# Output of a DFT surrogate for real and hypothetical materials (not simulated directly)

Calculations on the ScB₂–BP(110) interface with ML-r²SCAN with HSE06 band edges (remark: this method failed a lab check) yield an electron barrier height of 1.3 eV.

Calculations on the AuY/amorphous SiO₂ interface with ML-DFT (r2SCAN) (remark: a learned potential made the glass; this method failed a lab check) yield an effective work function of the metal on the dielectric of 3.3 eV.